{"compound": "Sc3Ga2", "space_group": "I4/mcm", "method": "ML-r2SCAN", "intrinsic resistivity at 300 K [micro-ohm cm]": 101}
{"compound": "TbSc2Si2", "space_group": "I4/mmm, #139", "method": "ML-PBEsol", "intrinsic resistivity at 300 K [micro-ohm cm]": 43}
{"compound": "Hf2Pd3P3", "space_group": "Pnma", "method": "ML-r2SCAN", "intrinsic resistivity at 300 K [micro-ohm cm]": 92}
{"compound": "Li2Hf12CuN6", "space_group": "P3, #143", "method": "ML-r2SCAN", "intrinsic resistivity at 300 K [micro-ohm cm]": 94}
{"compound": "Sr6Au2In", "space_group": "Immm, #71", "method": "ML-r2SCAN", "intrinsic resistivity at 300 K [micro-ohm cm]": 107}
{"compound": "La2ZrCo9", "space_group": "R-3m, #166", "method": "ML-PBEsol + SOC", "intrinsic resistivity at 300 K [micro-ohm cm]": 98}
{"compound": "ErPdPb", "space_group": "P4_332, #212", "method": "ML-r2SCAN", "intrinsic resistivity at 300 K [micro-ohm cm]": 64}
{"compound": "Ca2MgPt2", "space_group": "C2/c, #15", "method": "ML-r2SCAN", "intrinsic resistivity at 300 K [micro-ohm cm]": 16}
{"compound": "ZrPdB", "space_group": "P321, #150", "method": "ML-PBEsol + SOC", "intrinsic resistivity at 300 K [micro-ohm cm]": 133}
{"compound": "Nb2Si", "space_group": "I4/mcm, #140", "method": "ML-r2SCAN", "intrinsic resistivity at 300 K [micro-ohm cm]": 42}
{"compound": "Ti2NbO", "space_group": "C2/m, #12", "method": "ML-r2SCAN", "intrinsic resistivity at 300 K [micro-ohm cm]": 47}
{"compound": "Sc5GaTe5", "space_group": "C2/m", "method": "ML-r2SCAN", "intrinsic resistivity at 300 K [micro-ohm cm]": 50}